1. LiCaPuO5 (Cmcm): ML-r²SCAN+U and HSE06 static εr 12.5
2. monoclinic TlK2RhF8 (P2/m, monoclinic): ML-HSE06 predicted band gap 3.12 eV
3. amorphous Si0.77Zr0.23O1.634N0.244: ML-r²SCAN+rVV10 (remark: a learned potential made the glass) mass density 3.00 g/cm3
4. Zn0.25Cd0.5Mg0.25Se/InP on InP(001): ML-HSE06 with spin–orbit coupling (remark: this method failed a lab check) VBM of Zn0.25Cd0.5Mg0.25Se relative to InP -0.55 eV
5. monoclinic Ba2NiPtO6 (P2_1/m, monoclinic), Ni-on-Ba antisite: ML-HSE06 (remark: further charges may be stable) transition level ε(0/−) measured from the VBM 1.80 eV
6. monoclinic C9H9N5O3 (Cc, monoclinic): ML-r²SCAN+rVV10 formation enthalpy -0.11 eV/atom
7. P4_12_12 TeO2(110) with a C2/c LuNbO4(010) overlayer: ML-r²SCAN+rVV10 (remark: this method failed a lab check) work per unit area to separate the interface into two free surfaces 0.63 J/m²
8. tetragonal TaCo2Pd (P4/mmm, tetragonal): ML-r²SCAN bulk elastic modulus 232 GPa
9. In0.1875Ga0.8125As/In0.375Ga0.625As0.8125P0.1875 heterostructure on In0.9375Ga0.0625P(110): ML-HSE06 with spin–orbit coupling (remark: this method failed a lab check) VBM of In0.1875Ga0.8125As relative to In0.375Ga0.625As0.8125P0.1875 0.09 eV
10. Sc8Si3Sb2N5 (P4mm): ML-r²SCAN+rVV10, quasi-harmonic to first order mean linear thermal expansion coefficient at 300 K from r2SCAN 9.2 10⁻⁶/K
11. orthorhombic SrYAgSe3(001) surface (Cmcm, orthorhombic): ML-r²SCAN+rVV10 E_surf 0.69 J/m²
12. trigonal Al18Te2O30(SO6) (P-3, trigonal), (0001) face: ML-r²SCAN E_surf 1.17 J/m²
13. Ru3Bi/HfO2 interface: ML-r²SCAN (remark: a learned potential made the glass; this method failed a lab check) effective gate work function φm,eff 4.31 eV
14. orthorhombic Y3FeO6 (Cmc2_1, orthorhombic): ML-r²SCAN+U (remark: without LO-TO splitting) maximum zone-center phonon frequency (no LO-TO splitting) 665 cm^-1
15. monoclinic Ni5Zr2Ga2 (C2/m, monoclinic): ML-r²SCAN ωp 3.08 eV
16. monoclinic Ac3Ta3P8(100) surface (Pc, monoclinic): ML-r²SCAN E_surf 0.91 J/m²